Machine-learning estimates, not calculations

ML-r2SCAN+rVV10 predicts that the RbTmO2(10-14)/GeSe(100) interface has a work per unit area to separate the interface into two free surfaces of 0.63 J m⁻².
ML-r2SCAN+rVV10 gives the PtF4(100)/ZnSnF6(01-12) interface a work per unit area to separate the interface into two free surfaces of 1.02 J m⁻².
ML-r2SCAN+rVV10 predicts that the Hf(0001)/YGa2(10-11) interface has a work per unit area to separate the interface into two free surfaces of 3.06 J m⁻².
ML-r2SCAN+rVV10 predicts that the Ti(0001)/CaZnF4(101) interface (remark: this method failed a lab check: work of separation) has a work per unit area to separate the interface into two free surfaces of 2.76 J m⁻².
ML-r2SCAN+rVV10 predicts that the LaSe(100)/YSe(100) interface has a work per unit area to separate the interface into two free surfaces of 0.6 J m⁻².
ML-r2SCAN+rVV10 gives RuAl(110) in contact with NbO(110) (remark: this method has passed no lab check, and failed one on pairs that react) a reversible work per unit area to separate the interface into two free surfaces of 3.44 J m⁻².
ML-r2SCAN+rVV10 predicts that R-3m KDyS2(0001) on Cmc21 BaZnF4(010) has a work per unit area to separate the interface into two free surfaces of 0.26 J m⁻².
ML-r2SCAN+rVV10 predicts that the PtSe2(0001)/tetragonal ZrO2(101) interface (remark: this method failed a lab check: work of separation) has a work per unit area to separate the interface into two free surfaces of 0.57 J m⁻².
ML-r2SCAN+rVV10 gives the fcc Co(111)/Ru2B3(10-10) interface a work per unit area to separate the interface into two free surfaces of 4.46 J m⁻².
ML-r2SCAN+rVV10 gives the SnS(100)/MgAl2Se4(0001) interface a work per unit area to separate the interface into two free surfaces of 0.25 J m⁻².
ML-r2SCAN+rVV10 gives the Nb2Se(001)/SrHg(100) interface a work per unit area to separate the interface into two free surfaces of 1.28 J m⁻².
ML-r2SCAN+rVV10 gives the SrH2(100)/hexagonal CdS(10-10) interface a work per unit area to separate the interface into two free surfaces of 0.95 J m⁻².